- calcium zirconium phosphate(0001) surface [R-3, rhombohedral], from the bulk band edges: ML-r²SCAN ionisation energy 8.15 eV